LaCuB3O7 (Cmme) (at 300 K) was studied in ML-DFT (r2SCAN), where its C_V/V equals 2.62 MJ/(m³ K).